Estimates, from a fitted model

# ML-estimated Debye temperature Θ_D [K]
LaPd$_{3}$Sb = 201
Ca$_{2}$GdSn$_{3}$ = 232
HoSi2Rh3 (P6/mmm) = 437
In$_{0.3}$Pd$_{0.7}$ = 254
LaInRh = 209
NdInNi$_{4}$ = 300
Sr$_{4}$Ni$_{2}$As$_{5}$ = 253
DySiPd$_{3}$ (No. 221) = 261